- Heusler Co₂MnSn(100) on top of cubic FeSi(100): ML-r2SCAN+rVV10 (remark: this method failed a lab check) W_sep 5.3 J/m2
- AsC₂S₃Y₆ (C2/m, monoclinic): ML-r2SCAN (remark: without LO-TO splitting) highest-frequency Γ mode without LO–TO splitting 430 cm^-1
- ZnTa2N4 (P212121): ML-r2SCANh estimated bandgap energy 2.2 eV
- GaMn₃N (R3̄m, rhombohedral), (0001)-oriented surface: ML-r2SCAN work function 4.8 eV